# A fitted model's guesses for known or invented materials (not calculations)

Formula & Functional & Remark & Density [g/cm^3] \\
\hline
melt-quenched amorphous La–Si–Hf–O (24.3 at.% La, 9 at.% Si, 4.1 at.% Hf and 62.6 at.% O) & ML-r2SCAN+rVV10 & a learned potential made the glass & 5.89 \\
melt-quenched amorphous Ge–Al–Zr–O–N (22.8 at.% Ge, 11.8 at.% Al, 4.7 at.% Zr, 37.1 at.% O and 23.7 at.% N) & ML-r2SCAN+rVV10 & a learned potential made the glass & 4.41 \\
amorphous Al60Si40 oxynitride with 25% N & ML-r2SCAN+rVV10 & a learned potential made the glass & 2.93 \\
a-CoAlHfTi (atomic ratio Co:Al:Hf:Ti = 70:21:6:3) & ML-r2SCAN & a learned potential made the glass & 8.02 \\
melt-quenched amorphous Zr–Hf–O–N (20.1 at.% Zr, 16.5 at.% Hf, 43.7 at.% O and 19.7 at.% N) & ML-r2SCAN+rVV10 & a learned potential made the glass & 7.54 \\
a-FeHfSi (atomic ratio Fe:Hf:Si = 51:21:28) & ML-r2SCAN & a learned potential made the glass & 8.88 \\
melt-quenched amorphous LaSiTeSe (atomic ratio La:Si:Te:Se = 3:17:57:23) & ML-r2SCAN+rVV10 & a learned potential made the glass & 4.75 \\
melt-quenched amorphous Hf–Ta–O (27.3 at.% Hf, 5.2 at.% Ta and 67.5 at.% O) & ML-r2SCAN+rVV10 & a learned potential made the glass & 9.30 \\
amorphous Ta65Ti24Zr11 oxide & ML-r2SCAN+rVV10 & a learned potential made the glass & 6.69 \\
amorphous Co72Ta16Nb12 & ML-r2SCAN & a learned potential made the glass & 10.80 \\
amorphous Al74Zn19B7 oxynitride with 19% N & ML-r2SCAN+rVV10 & a learned potential made the glass & 3.40 \\
amorphous Hf50Al46Ti4 oxide & ML-r2SCAN+rVV10 & a learned potential made the glass & 6.87 \\